Machine-learning estimates, not calculations

Q: What does ML-r2SCAN+rVV10 give for BiGaO₃(001) covered by Ba₃GeO(010)?
A: The ideal work of separation (W_sep) is 1.1 J m⁻².

Q: What does ML-r2SCAN+rVV10 give for Pm-3m Pd3Sn(100) on Pm-3m NdHg(100)?
A: The ideal work of separation (W_sep) is 3.95 J m⁻².

Task: estimate the ML-r2SCAN+rVV10 result for BaMgF₄(010) covered by K₂S(110).
Answer: ideal work of separation (W_sep) 0.49 J m⁻²

Task: estimate the ML-r2SCAN+rVV10 result for Fm-3m ThN(100) on C2/m NbSb2(10-1).
Answer: ideal work of separation (W_sep) 1.74 J m⁻²

Task: estimate the ML-r2SCAN+rVV10 result for Fm-3m Ag(100) on P42/mnm NiF2(101) (remark: this method failed a lab check: work of separation).
Answer: ideal work of separation (W_sep) 0.71 J m⁻²

Q: What does ML-r2SCAN+rVV10 give for Rh(111) covered by HoMg(110)?
A: The ideal work of separation (W_sep) is 4.25 J m⁻².

Q: What does ML-r2SCAN+rVV10 give for Mo₂B(211) covered by LaRh(111)?
A: The ideal work of separation (W_sep) is 3 J m⁻².

Q: What does ML-r2SCAN+rVV10 give for a Sn(100) coating on TaSi₂(112̄1) (remark: this method has passed no lab check, and failed one on pairs that react)?
A: The separation work is 1.73 J m⁻².

Task: estimate the ML-r2SCAN+rVV10 result for Fm-3m PtSn2(111) on I4/mmm ZrAl3(001).
Answer: ideal work of separation (W_sep) 1.69 J m⁻²

Q: What does ML-r2SCAN+rVV10 give for MgAl₂O₄(110) covered by BaSrTi₂O₆(100) [perovskite (110)]?
A: The ideal work of separation (W_sep) is 2.55 J m⁻².

Q: What does ML-r2SCAN+rVV10 give for KYS₂(101̄4) covered by YB₆(110) (remark: this method failed a lab check: work of separation)?
A: The ideal work of separation (W_sep) is 1.19 J m⁻².

Q: What does ML-r2SCAN+rVV10 give for CoSn₂(100) covered by MoP(0001)?
A: The ideal work of separation (W_sep) is 2.9 J m⁻².

Q: What does ML-r2SCAN+rVV10 give for TiAl(001) covered by Tl(0001)?
A: The ideal work of separation (W_sep) is 2.32 J m⁻².

Task: estimate the ML-r2SCAN+rVV10 result for Fm-3m HfC(100) on Pnnm PtO2(110) (remark: this method failed a lab check: work of separation).
Answer: ideal work of separation (W_sep) 2.74 J m⁻²

Q: What does ML-r2SCAN+rVV10 give for Ag₂BaGeS₄(100) covered by Co₂MnAl(111) (remark: this method failed a lab check: work of separation)?
A: The ideal work of separation (W_sep) is 2.06 J m⁻².

Q: What does ML-r2SCAN+rVV10 give for Mo₂N(001) covered by CaAg(001)?
A: The ideal work of separation (W_sep) is 1.97 J m⁻².

Q: What does ML-r2SCAN+rVV10 give for Fm-3m CoSi2(110) on P63/mmc Tc(10-11)?
A: The ideal work of separation (W_sep) is 4.74 J m⁻².

Task: estimate the ML-r2SCAN+rVV10 result for R-3 Mo3Te4(01-12) on Fd-3m Bi2Ru2O7(110).
Answer: ideal work of separation (W_sep) 1.03 J m⁻²

Task: estimate the ML-r2SCAN+rVV10 result for Pm-3m ScPd3(100) on P-3m1 ZrSe2(0001) (remark: this method failed a lab check: work of separation).
Answer: ideal work of separation (W_sep) 1.55 J m⁻²

Task: estimate the ML-r2SCAN+rVV10 result for PtGeSe(010) covered by SrCuAs(101̄0).
Answer: ideal work of separation (W_sep) 1.04 J m⁻²

Q: What does ML-r2SCAN+rVV10 give for CoSi(110) covered by LaNi₂(110)?
A: The ideal work of separation (W_sep) is 3.26 J m⁻².

Task: estimate the ML-r2SCAN+rVV10 result for GaF₃(011̄2) covered by Cs₂P₃(001).
Answer: ideal work of separation (W_sep) 0.64 J m⁻²

Task: estimate the ML-r2SCAN+rVV10 result for SrSe(100) covered by Sr₃SiO(010).
Answer: ideal work of separation (W_sep) 0.65 J m⁻²

Q: What does ML-r2SCAN+rVV10 give for V₈N(110) covered by cubic TaN(100)?
A: The ideal work of separation (W_sep) is 4.48 J m⁻².